# Properties predicted by machine learning for real and hypothetical materials (not calculations)

Calculations on amorphous In81Co16Ge3 oxide with ML-r2SCAN+rVV10 (remark: a learned potential made the glass) yield a density of 6.67 g/cm³. Calculations on Sr2Cu(SbO4)2 (C2/m) with ML-DFT-r2SCAN yield a hole mass of 9.7 m_e.